## CsTlCeF6 (P312)
ML-r²SCAN results
effective hole mass: 11.0 m0

## CoSbF5 (C2/c)
ML-r²SCAN+U results
effective hole mass: 12.6 m0

## Al4Se3Mg (P63mc)
ML-r²SCAN+rVV10, averaged at 300 K results
average hole effective mass: 0.68 m0

## AcYH2I4 (P-6m2)
ML-r²SCAN+rVV10 results
effective hole mass: 1.52 m0

## Li2PbPaCl8 (Ama2)
ML-r²SCAN+rVV10 results
effective hole mass: 42 m0

## LaVAg2AsSO7 (Pmm2)
ML-r²SCAN results
effective hole mass: 8.9 m0

## Ba3Fe2As4 (Pnna)
ML-r²SCAN results
effective hole mass: 1.52 m0

## Bi3TeI3F4 (P3m1)
ML-r²SCAN+rVV10 results
effective hole mass: 1.33 m0

## CdPtF6 (R-3)
ML-r²SCAN results
effective hole mass: 5.0 m0

## Rb2PuS3 (Cmc21)
ML-r²SCAN results
effective hole mass: 2.93 m0

## Ca2Li3Si3O13 (P21/m)
ML-r²SCAN results
effective hole mass: 7.9 m0

## Na2CaNb2O7 (Cmcm)
ML-r²SCAN results
effective hole mass: 3.22 m0

## Ba2Ti7O16 (R-3)
ML-r²SCAN results
effective hole mass: 3.19 m0

## C17H16FNO (P21)
ML-r²SCAN+rVV10 results
effective hole mass: 10.3 m0

## Fr2EuCd3Sn6I18F4 (P-1)
ML-r²SCAN+rVV10 results
effective hole mass: 25.4 m0

## cobalt hexafluorosilicate (R-3)
ML-r²SCAN+U results
effective hole mass: 31.7 m0